Surrogate-model predictions

## monoclinic hafnium(IV) oxide in P21/c, Lu_Hf–N_i
ML-predicted HSE06 results
binding energy (positive if they attract) (Lu_Hf(-1) + N_i(+2) → Lu_Hf–N_i(+1)): 0.8 eV

## 4H-carborundum, Sc_C–H_i
surrogate HSE06 results
binding energy (positive if they attract) (Sc_C(-1) + H_i(-1) → Sc_C–H_i(-2)): 0.06 eV